Within ML-r²SCAN+rVV10, a hexagonal YbSi2(11-20)/monoclinic BiSe2(10-1) stack is found to have a smallest cross-interface atomic separation of 2.47 Å.

orthorhombic BiGaO3 (Cmcm) was studied in ML-r²SCAN shifted to the HSE06 gap, where its Δn(589 nm) equals 0.100.